{"compound": "Al3P2Se2Si (001)", "space_group": "P-4m2", "method": "ML-r²SCAN", "VBM depth below vacuum [eV]": 5.31}
{"compound": "IrPt2Al2", "space_group": "I4/mmm", "system": "(101) surface", "method": "an ML model of the study of adsorption in HSE06 (starting from r²SCAN's structures)", "energy of adsorption of CO from the Heyd–Scuseria–Ernzerhof (HSE06) functional [eV]": -1.98}
{"compound": "crystalline Ta3RhN4 on amorphous ZrO2", "method": "ML-r²SCAN", "remark": "a learned potential made the glass", "W_sep (unrelaxed) [J m⁻²]": 1.60}
{"compound": "Ag3Cl2I (210)", "space_group": "Fm-3m", "system": "from the bulk band edges", "method": "ML-HSE", "VBM depth below vacuum [eV]": 6.58}
{"compound": "CoSeTi (11-20)", "space_group": "R3m", "method": "ML-r²SCAN", "work function φ [eV]": 4.16}
{"compound": "Cr5Si", "space_group": "C2/m", "method": "ML-r²SCAN", "compression modulus [GPa]": 113}
{"compound": "K2PdCl6(110) (Fm-3m)/ScVO4(101) (I4_1/amd)", "method": "ML-r²SCAN+rVV10", "remark": "this method failed a lab check", "W_sep [J m⁻²]": 0.37}
{"compound": "CN4Si2", "space_group": "Aea2", "system": "phosphorus incorporated on the silicon sublattice", "method": "ML-HSE", "remark": "further charges may be stable", "charge-state transition level (+1/0) referenced to the VBM [eV]": 3.63}
{"compound": "strontium selenate (SrSeO4)", "space_group": "Pnma", "system": "(210) facet, from the bulk band edges", "method": "ML-HSE", "VBM depth below vacuum [eV]": 9.26}
{"compound": "Zr3SnP16O48", "space_group": "Pbcn", "method": "ML-r²SCAN", "G-modulus [GPa]": 32.2}
{"compound": "amorphous SiO2/HfO2 stack with a layer of yttrium oxide at a cation areal density of 3.6×10¹⁴ cm⁻²", "method": "ML-r²SCAN", "remark": "a learned potential made the glass; this method failed a lab check; the HfO2 is largely crystalline", "Vth shift [V]": -0.389}
{"compound": "B3Ba2CIrOs3", "space_group": "Pmm2", "method": "ML-r²SCAN", "G-modulus [GPa]": 61}
{"compound": "NiSi2(111)/ML SnSe", "method": "ML-r²SCAN+rVV10", "Wad (unrelaxed) [J m⁻²]": 0.98}
{"compound": "monolayer MoSe2 on NiSi2(110)", "method": "ML-r²SCAN+rVV10 with HSE06 band edges", "remark": "this method failed a lab check", "Schottky barrier Φn [eV]": 0.99}
{"compound": "IrPd8Pt3", "space_group": "R-3m", "method": "ML-r²SCAN+rVV10", "free-carrier plasma frequency [eV]": 5.86}
{"compound": "amorphous Ge38In5Te57", "method": "ML-r²SCAN", "remark": "a learned potential made the glass", "static dielectric constant": 29.7}